Values estimated by a neural network for known or invented materials.

ML-r2SCAN+rVV10 shifted to the HSE06 gap run on C11H11BrCl4O in P-1, No. 2 finished: n at 589 nm = 1.76